ML estimates for materials that may not exist (not calculations)

| formula | space group | case | functional | remark | result |
|---|---|---|---|---|---|
| Al8Sn5N8 | P3m1 | - | ML-DFT-r2SCAN | - | Im ε_inter at ħω = 2 eV 5.4 |
| Ru₆TiMg₆Tm₂ | Cm | - | ML-DFT-r2SCAN | - | minimum unscreened plasma energy over polarizations 2.4 eV |
| Fr4Ba3Na8PbBr20 | P-1 | - | ML-r2SCAN+rVV10 | - | hole effective mass along [001] 6 m_0 |
| Zn₆Ce₂Si | R3̄m | - | ML-DFT-r2SCAN | - | Debye-averaged speed of sound 2.8 km/s |
| InWTi₂ | P4/mmm | - | ML-DFT-r2SCAN | - | minimum unscreened plasma energy over polarizations 3.0 eV |
| SnNi₃CaN₄ | I4₁/a | - | ML-DFT-r2SCAN | - | Fröhlich coupling constant α for electrons 0.8 |
| HfLa₃Tl₃S₈ | R3̄m | - | ML-r2SCAN + spin-orbit coupling | - | VB spin splitting 0.0 meV |
| GaNbWO6 | P21/c | - | ML-DFT-r2SCAN | - | zero-point vibrational energy (ZPVE) 70 meV atom⁻¹ |
| La3Zn13Rh2 | P42/n | - | ML-DFT-r2SCAN | - | widest phononic band gap 3 cm^-1 |
| Cu₈Cd₃MnHf₄Te₁₆ | P31c | - | ML-r2SCAN+U | - | maximum local moment m_max 4 μB |
| Bi₉Ag₆Cu₂Ba₃P₃ | P1 | - | ML-r2SCAN+rVV10 | - | mean atomic volume 27 A^3/atom |
| GaCaPO | P6₃mc | 300 K | ML-DFT-r2SCAN | - | % of heat-carrying phonon scattering from 4ph processes 7 |
| Si₁₆H₆AuCuF₁₀P₂ | P1 | - | ML-r2SCAN+rVV10 shifted to the HSE06 gap | - | V-number 8 |
| RbHg2Cl5 | Cmcm | - | ML-r2SCAN+U+rVV10 | - | net magnetization 0.00 μ_B/atom |
| MoSnSe₂ | P6₃/mmc | - | ML-DFT-r2SCAN | - | maximum spin moment within an atomic sphere 0.6 μB |
| Zr₃ScB | Pm3̄m | - | ML-DFT-r2SCAN | - | lateral contraction ratio ν 0.24 |
| In₂RuSc₂ | I4/mmm | - | ML-DFT-r2SCAN | - | visible light transmission (VLT) through a 10 nm film 21 % |
| Sn₅La₆Se | C2/m | - | ML-r2SCAN+rVV10 | - | D(EF) 0.43 per eV per atom |
| Ga₄PdSr | Cmcm | - | ML-DFT-r2SCAN | - | minimum unscreened plasma energy over polarizations 4.2 eV |
| Sn₃Ag₆CdBe₂Te₁₂ | Pmn2₁ | - | ML-r2SCAN+rVV10 shifted to the HSE06 gap | - | predicted blueshift of the absorption onset from the bandgap 0.09 eV |
| Al₆La₅Ba | Cmmm | - | ML-DFT-r2SCAN | - | Im ε_inter at ħω = 5 eV 4.5 |
| R32 Ni3Se2(01-12) on P-3m1 Sb2Te(0001) | - | - | ML-r2SCAN+rVV10 | - | work function of Ni₃Se₂ minus that of Sb₂Te 0.4 eV |
| Mo₂Mg₃N₄ | R3̄m | - | ML-DFT-r2SCAN | - | mass per unit volume 5.7 g/cm³ |
| CuPdLa₂Ge₂ | P6̄m2 | - | ML-DFT-r2SCAN | - | electrical resistivity times electron mean free path (ρ·λ) for transport along the best axis 20 ×10⁻¹⁶ Ω m² |
| AlLaAc₂Ba₄Se₁₀ | Cmc2₁ | - | ML-r2SCAN shifted to the HSE06 gap + spin-orbit coupling | - | optical absorption edge at 10 μm⁻¹ (direct transitions only) 3.5 eV |
| Nb₄C₃ | R3m | - | ML-DFT-r2SCAN | - | Debye temperature 618 K |
| Ti2In3BO9 | P1 | - | ML-DFT-r2SCAN | - | second-order elastic constant C13 105 GPa |
| zinc metasilicate (ZnSiO₃) | P1̄ | - | ML-DFT-r2SCAN | - | predicted direct-gap volume deformation potential aV -2.5 eV |
| Tl5Ag5Se3S2 | Pc | - | ML-DFT-r2SCAN | - | F_vib including zero-point energy at 600 K -282 meV atom⁻¹ |
| NdKSiS₄ | P2₁ | - | ML-r2SCAN+rVV10 | 4f levels left out | predicted direct-gap volume deformation potential aV 1.7 eV |
| AlMnNd₃S₇ | P6₃ | - | ML-DFT-r2SCAN | - | mean atomic volume 22 A^3/atom |
| Zr₂MoSe | P2₁/c | - | ML-DFT-r2SCAN | - | spectral extent of optical hyperbolicity 0.00 eV |